Surrogate-model predictions

Within ML-r2SCAN+rVV10, CaMgC2O6 (10-14)/InPO4 (010) is found to have a work of separation W_sep of 0.69 J/m^2.